Surrogate-model predictions

{"compound": "wurtzite ZnO", "system": "complex of substitutional beryllium on the zinc sublattice and strontium replacing a zinc atom", "method": "ML-estimated HSE06", "remark": "shallow levels aren't counted", "thermodynamic +1/0 level above the valence band [eV]": 0.29}
{"compound": "Hf0.5Zr0.5O2 in hafnia's polar orthorhombic form, with Hf and Zr in alternate (001) planes", "system": "Ti on Hf's site next to W on Hf's site", "method": "surrogate HSE06", "remark": "shallow levels aren't counted", "ε(-4/-5) above the valence band maximum [eV]": 5.5}
{"compound": "diamond", "system": "Al_C-F_i complex", "method": "estimated HSE06", "remark": "shallow levels aren't counted", "thermodynamic charge transition level (0/-1) from the valence band [eV]": 1.68}
{"compound": "monoclinic ZrO2", "system": "W substituting for Zr next to Sc on the Zr sublattice", "method": "ML-HSE06", "remark": "shallow levels aren't counted", "transition level for -1/-2 relative to the VBM [eV]": 5}
{"compound": "wurtzite GaN", "space_group": "P63mc", "system": "P occupying one N site immediately neighbouring Ag occupying one Ga site", "method": "estimated HSE06", "remark": "shallow levels aren't counted", "thermodynamic 0/-1 level above the valence band [eV]": 1.3}
{"compound": "diamond-cubic Ge", "space_group": "Fd-3m", "system": "complex of Te occupying one Ge site and a single Bi atom replacing Ge at nearest-neighbour separation", "method": "ML-predicted HSE06", "remark": "shallow levels aren't counted", "transition level above valence band (+3/+1) [eV]": 0.24}
{"compound": "alpha-quartz SiO2", "system": "Li substituting for Si paired with substitutional Mg on the Si sublattice", "method": "ML-HSE06", "remark": "shallow levels aren't counted", "(-1/-2) level measured from the valence band maximum [eV]": 3.78}
{"compound": "polar orthorhombic HfO2", "system": "Lu at a site normally held by Hf next to F at a site normally held by O", "method": "surrogate HSE06", "remark": "shallow levels aren't counted", "transition level for 0/-2 relative to the VBM [eV]": 5.62}
{"compound": "bulk 2H-WS2", "system": "nearest-neighbor pair of Sr replacing a W atom and substitutional Sn on the W sublattice", "method": "estimated HSE06", "remark": "shallow levels aren't counted", "transition level above valence band (-2/-3) [eV]": 1.37}
{"compound": "bulk 2H-WSe2", "system": "Mg on W's site next to interstitial Cu", "method": "ML-predicted HSE06", "remark": "shallow levels aren't counted", "0/-1 thermodynamic level (from VBM) [eV]": 0.29}
{"compound": "silicon", "system": "complex of In in place of one Si atom and Mg substituting for Si", "method": "estimated HSE06", "remark": "shallow levels aren't counted", "transition level above valence band (+1/0) [eV]": 0.08}
{"compound": "alpha-Al2O3", "system": "C_O-Ta_Al complex", "method": "ML-HSE06", "remark": "shallow levels aren't counted", "(+6/+5) level measured from the valence band maximum [eV]": 0.8}
{"compound": "β-Si3N4", "system": "one Sn atom in place of a host Si atom with C at an interstitial site as its nearest neighbour", "method": "ML-HSE06", "remark": "shallow levels aren't counted", "thermodynamic charge transition level (-1/-2) from the valence band [eV]": 3.78}
{"compound": "cubic BAs", "space_group": "F-43m", "system": "Sn at a site normally held by B as a nearest neighbour of Ca at a site normally held by B", "method": "ML-predicted HSE06", "remark": "shallow levels aren't counted", "+2/+1 charge-state transition energy above the VBM [eV]": 0.06}
{"compound": "beta-Ga2O3", "space_group": "C2/m", "system": "Mg_Ga-Mo_Ga complex", "method": "estimated HSE06", "remark": "shallow levels aren't counted", "+2/+1 ionization level above the VBM [eV]": 1.73}
{"compound": "zinc-blende SiGe", "system": "Au_Ge-Se_Si pair, an ordered alloy", "method": "ML-predicted HSE06", "remark": "shallow levels aren't counted", "thermodynamic charge transition level (+1/0) from the valence band [eV]": 0.33}